Estimates, from a fitted model

For each compound: ML-estimated mean atomic volume [Å^3]; ML-estimated Debye temperature θ_D [K]; ML-estimated ΔH_f [eV per atom]; ML-estimated polycrystalline bulk modulus [GPa]
Zn3S2F2: 15.5, 336, -1.66, 79
CsAgS: 32, 131, -0.83, 17
KSb4H11S16: 20, 194, -0.27, 13
Cs2SnP2: 37, 148, -0.52, 18
Ce3Ge6O6Cl11: 23, 211, -2.01, 23
TaH6AuC2O2N2: 11.2, 229, -0.59, 21
SrGa2Te2O2: 23, 234, -1.69, 46
V3H10PdN2OF2: 8.7, 412, -0.83, 49